Within ML-r²SCAN+rVV10, trigonal Ca4Zr5Bi4Sb4P2 in P31m is found to have a formation energy with spin-orbit coupling of -1.0 eV/atom.